Machine-learned estimates follow: all values approximate what the named method would give, and none is a calculation or measurement. Some random noise has been added.

We consider CuAu(101) on Li3PO4(110) (lithiophosphate structure) with 6.5 atoms of Cl per square nanometre between them (remark: not checked against measurements), for which the ML-r2SCAN relaxed work of separation is about 0.16 J/m2.
In ML-r2SCAN, the energy of segregation (dopant at the optimal interface site minus dopant in the semiconductor) associated with Mg substituting for Si at the interface of Si(110) with an overlayer of Ti2Pd (remark: an idealized interface) is -2.96 eV.
The predicted dopant segregation energy for As occupying one Ge site at the buried interface of VRh-covered Ge(001) (remark: an idealized interface), using ML-r2SCAN, is -1.1 eV.
At the ML-HSE06 level, the neutral binding energy (referenced to the two isolated neutral defects, positive if pairing is favoured) for a defect pair in SiGe, ordered as zinc blende (the real alloy is random) with an interstitial N atom next to Ga occupying one Si site is 0.6 eV.
Turning to Mg at a site normally held by Si placed at the Yb (fcc)-on-Si(001) interface (remark: an idealized interface), the ML-r2SCAN segregation energy (final minus initial energy as the dopant leaves the semiconductor interior for the best interface site) amounts to -2.8 eV.
Next is one Sc atom in an interstitial position where VGe2 meets Ge(110) (remark: an idealized interface), where ML-r2SCAN puts the interfacial segregation energy (energy at the preferred interface site, taking the semiconductor interior as zero) at -2.8 eV.
With exchange and correlation described by ML-HSE06, the binding energy (cost of moving the two defects far apart, all species neutral) for a pair of adjacent defects in anatase TiO2 comprising the Cu_i defect and interstitial Nb is about 0.2 eV.
